ML-r2SCAN+U predicts that orthorhombic SrNiO$_{4}$ [Cmcm, orthorhombic] has an electron effective mass of 2.34 m_e.
ML-r2SCAN+rVV10 predicts that monoclinic K$_{3}$CeY$_{2}$S$_{6}$ [C2/m, monoclinic] has an electron effective mass of 0.88 m_e.
ML-r2SCAN predicts that monoclinic Ga$_{2}$Ge$_{2}$O$_{7}$ [P2$_{1}$/c, monoclinic] has an electron effective mass of 0.32 m_e.
ML-r2SCAN gives triclinic ordered Hf$_{0.875}$Ti$_{0.125}$O$_{2}$ [P-1, triclinic] an electron effective mass of 14.9 m_e.
ML-r2SCAN predicts that orthorhombic CaNaPO$_{4}$ [Cmcm, orthorhombic] has an electron effective mass of 0.50 m_e.
ML-r2SCAN+rVV10 gives monoclinic BTeF [Pm, monoclinic] an electron effective mass of 0.38 m_e.
ML-r2SCAN+rVV10, without spin-orbit coupling, over all directions gives Li2ZnGeTeSe3 [Imm2] an electron effective mass of 0.32 m_e.
ML-r2SCAN gives trigonal Ga$_{2}$FeF$_{8}$ [P-3m1, trigonal] an electron effective mass of 0.52 m_e.
ML-r2SCAN gives monoclinic ordered Ba$_{1.5}$Ca$_{0.5}$HCl$_{2}$F [Pc, monoclinic] an electron effective mass of 0.99 m_e.
ML-r2SCAN+U gives orthorhombic K$_{2}$Np$_{2}$O$_{7}$ [Imma, orthorhombic] an electron effective mass of 3.0 m_e.
ML-r2SCAN+rVV10 predicts that orthorhombic KBeScSe$_{3}$ [Cmcm, orthorhombic] has an electron effective mass of 0.80 m_e.
ML-r2SCAN gives monoclinic ZnBeWMoN$_{4}$ [Pm, monoclinic] an electron effective mass of 0.62 m_e.